Surrogate-model predictions

Calculations on NiAl (110) on Si$_{3}$Ge (112) [diamond structure (110)] with ML-predicted r2SCAN+rVV10 (remark: this method failed a lab check: work of separation) yield a work of separation of 2.47 J/m².
Calculations on Sn (100)/TiO2-terminated BaTiO$_{3}$ (001) (cubic perovskite structure) with ML-predicted r2SCAN+rVV10 (remark: this method failed a lab check: a work of adhesion's change between two substrates) yield a work of separation of 0.75 J/m².
Calculations on Sb$_{2}$Te (0001) on CoGa$_{3}$ (111) with ML-predicted r2SCAN+rVV10 yield a work of separation of 0.97 J/m².
With ML-predicted r2SCAN+rVV10, we obtain for Ca(111) on Sn-ended CaSnO3(010) (orthorhombic perovskite structure) (remark: this method failed a lab check: a work of adhesion's change between two substrates) a work of separation of 3.3 J/m².
Calculations on TiTc (111) on HfSi (001) with ML-predicted r2SCAN+rVV10 yield a work of separation of 4.48 J/m².
With ML-predicted r2SCAN+rVV10, we obtain for Ba (110)/TaC (110) (rock salt structure) (remark: this method has passed no lab check, and failed one on pairs that react) a work of separation of 2.56 J/m².
With ML-predicted r2SCAN+rVV10, we obtain for cubic TaN (100) on WB$_{2}$ (0001) a work of separation of 4.08 J/m².
With ML-predicted r2SCAN+rVV10, we obtain for In (110) on GdNbO$_{4}$ (010) (remark: this method failed a lab check: work of separation) a work of separation of 0.38 J/m².
With ML-predicted r2SCAN+rVV10, we obtain for R3m NiS(10-11) on I4/mmm Bi2O2Se(103) (remark: this method failed a lab check: work of separation) a work of separation of 0.67 J/m².
With ML-predicted r2SCAN+rVV10, we obtain for NiAl (110)/PtCoO$_{2}$ (01−12) (delafossite structure) (remark: this method has passed no lab check, and failed one on pairs that react) a work of separation of 2.55 J/m².
Calculations on Ba$_{2}$Nb$_{5}$O$_{9}$ (001) on Zr$_{3}$Te (100) with ML-predicted r2SCAN+rVV10 yield a work of separation of 2.2 J/m².
Calculations on Fm-3m CoSi2(111) on Fm-3m LaTe(100) with ML-predicted r2SCAN+rVV10 yield a work of separation of 1.84 J/m².
Calculations on orthorhombic BiVO$_{4}$ (010) on BaTiF$_{6}$ (10-10) with ML-predicted r2SCAN+rVV10 yield a work of separation of 0.45 J/m².
Calculations on P63/mmc K3As(0001) on P42/ncm AuBr(001) with ML-predicted r2SCAN+rVV10 yield a work of separation of 0.63 J/m².
With ML-predicted r2SCAN+rVV10, we obtain for Ta$_{4}$AlC$_{3}$ (0001) on Sr$_{2}$PdO$_{3}$ (001) (remark: this method failed a lab check: work of separation) a work of separation of 1.76 J/m².
With ML-predicted r2SCAN+rVV10, we obtain for TiRe (100) on YSb (100) a work of separation of 3.58 J/m².
With ML-predicted r2SCAN+rVV10, we obtain for MgBe$_{2}$N$_{2}$ (10-11) on RuS$_{2}$ (100) a work of separation of 0.74 J/m².
With ML-predicted r2SCAN+rVV10, we obtain for Pnma HfSi(001) on I4/mmm WSi2(110) a work of separation of 3.17 J/m².
Calculations on hexagonal CdS (0001)B on NaYS$_{2}$ (0001) with ML-predicted r2SCAN+rVV10 yield a work of separation of 1.14 J/m².
Calculations on CuAl (10-1) on FeP$_{2}$ (010) with ML-predicted r2SCAN+rVV10 (remark: this method failed a lab check: work of separation) yield a work of separation of 2.26 J/m².
With ML-predicted r2SCAN+rVV10, we obtain for TiN (100) on BaH$_{2}$ (001) (remark: this method failed a lab check: work of separation) a work of separation of 0.76 J/m².
With ML-predicted r2SCAN+rVV10, we obtain for P63/mmc Ti2AlN(0001) on Fm-3m Li3Sb(111) (remark: this method failed a lab check: work of separation) a work of separation of 1.61 J/m².
Calculations on Ta$_{5}$N$_{6}$ (0001) on YMg (111) with ML-predicted r2SCAN+rVV10 yield a work of separation of 3.68 J/m².
Calculations on LaRu$_{2}$ (110) on Nb$_{2}$GaC (0001) with ML-predicted r2SCAN+rVV10 yield a work of separation of 4.5 J/m².
With ML-predicted r2SCAN+rVV10, we obtain for NdS (100) on SrAs (10-10) (remark: this method failed a lab check: work of separation) a work of separation of 0.92 J/m².
With ML-predicted r2SCAN+rVV10, we obtain for BeTe (110) on RbLuS$_{2}$ (0001) a work of separation of 0.21 J/m².
With ML-predicted r2SCAN+rVV10, we obtain for MgSc$_{2}$S$_{4}$ (100) on Ba$_{3}$GeO (010) a work of separation of 1.81 J/m².
With ML-predicted r2SCAN+rVV10, we obtain for TiSi (001) on InTaO$_{4}$ (11-1) (remark: this method failed a lab check: work of separation) a work of separation of 1.89 J/m².
With ML-predicted r2SCAN+rVV10, we obtain for P-62m CaAgAs(10-10) on F-43m BN(110) a work of separation of 0.96 J/m².
With ML-predicted r2SCAN+rVV10, we obtain for Ho (0001) on YGe (111) a work of separation of 2.21 J/m².
Calculations on W(110) on Sr-ended SrZrO3(010) (orthorhombic perovskite structure) with ML-predicted r2SCAN+rVV10 (remark: this method failed a lab check: a work of adhesion's change between two substrates) yield a work of separation of 1.25 J/m².
With ML-predicted r2SCAN+rVV10, we obtain for NbAu$_{2}$ (10-10) on SrTe (100) (remark: this method failed a lab check: work of separation) a work of separation of 1.71 J/m².